Surrogate-model predictions for materials that may not exist (not calculations)

Q: What does ML-r2SCAN+rVV10 with HSE06 band edges give for TiN(001) on Bi2O3(−101) (bismite structure)?
A: The electron injection barrier is 0.72 eV.

Task: estimate the ML-r2SCAN+rVV10 with HSE06 band edges result for the rutile-structured SnO2 (101)–W (110) interface.
Answer: electron injection barrier -0.28 eV

Task: estimate the ML-r2SCAN+rVV10 with HSE06 band edges result for the HfO2 (111) (baddeleyite type)–Pt3Sn (111) interface.
Answer: electron injection barrier 2.32 eV

Q: What does ML-r2SCAN+rVV10 with HSE06 band edges give for the Sr-terminated orthorhombic perovskite-structured SrSnO3 (010)–Sb (0001) interface?
A: The electron injection barrier is 1.47 eV.

Q: What does ML-r2SCAN+rVV10 with HSE06 band edges give for Cu(111) on SiO2(100) (rutile structure)?
A: The electron injection barrier is 2.47 eV.

Task: estimate the ML-r2SCAN+rVV10 with HSE06 band edges result for the wurtzite-structured GaN (10−10)–CuZn (110) interface.
Answer: electron injection barrier 1.47 eV

Task: estimate the ML-r2SCAN+rVV10 with HSE06 band edges result for the rhombohedral trifluoride-structured AlF3 (10−10)–Ir (111) interface.
Answer: electron injection barrier 3.09 eV

Task: estimate the ML-r2SCAN+rVV10 with HSE06 band edges result for Cr(110) on ZnF2(100) (rutile structure).
Answer: electron injection barrier 1.39 eV